Estimates for ideal, clean interfaces

* R3̄m B (101̄1) on F4̄3m AlSb (111)A: ML-predicted r2SCAN+rVV10 separation work 1.9 J/m2